Q: What does ML-r²SCAN+rVV10 give for a (12-1) slab of monoclinic As4Te4 (space group P21/c, no. 14)?
A: The surface energy per unit area is 0.22 J m-2.

Q: What does ML-r²SCAN+rVV10 with HSE06 band edges give for single-layer GaS on a WSi2(110) electrode (remark: this method failed a lab check)?
A: The n-SBH is 0.59 eV.

Task: estimate the ML-DFT (r2SCAN) result for a (110) slab of tetragonal SeGe2 (space group I41/amd, no. 141).
Answer: workfunction 4.58 eV

Q: What does ML-DFT (r2SCAN) give for orthorhombic Cd2PdNd (space group Cmcm, no. 63)?
A: The electrical resistivity at 300 K is 37.0 micro-ohm cm.